The (0001) surface of Sc3LaO6 (space group R3) was studied in ML-r2SCAN+rVV10, where its surface energy per unit area equals 1.5 J/m2.
the Ta₃Al₂C(221) surface (space group P4₁32) was studied in ML-r2SCAN, where its surface energy per unit area equals 2.7 J/m2.
Within ML-r2SCAN, the Ba₂ZnGe₂O₇(201) surface (space group P4̄2₁m) is found to have a surface energy per unit area of 0.9 J/m2.
Within ML-r2SCAN+rVV10, the Ba₂Sb₂Te(103) surface (space group I4/mmm) is found to have a surface energy per unit area of 0.5 J/m2.
the MgAu₃Al₇(0001) surface (space group R3̄c) was studied in ML-r2SCAN, where its surface energy per unit area equals 1.1 J/m2.
the Ni₁₃Ti₅(112̄) surface (space group C2/m) was studied in ML-r2SCAN, where its surface energy per unit area equals 2.4 J/m2.
Within ML-r2SCAN, the (201̄) facet of Cu₂O(SeO₄) (space group C2/m) is found to have a surface energy per unit area of 0.3 J/m2.
the Y₄CuIn(001) surface (space group P2₁/m) was studied in ML-r2SCAN, where its surface energy per unit area equals 1.1 J/m2.